- Ti$_2$SiC MAX phase: ML-DFT (r2SCAN) Re(ε) at 633 nm 6.4
- Ga$_4$Pt$_2$ZnY in Amm2: ML-DFT (r2SCAN) ρλ along the worst axis 21.3 ×10⁻¹⁶ Ω m²